formula  theory  remark  CBO (BaZr0.75Hf0.25O3 − PbSnO3) [eV]
interface of PbSnO3 with BaHf0.25Zr0.75O3, coherently strained to (001)-oriented KTaO3  an ML model of a dielectric-dependent hybrid with spin–orbit coupling  this method failed a lab check  1.37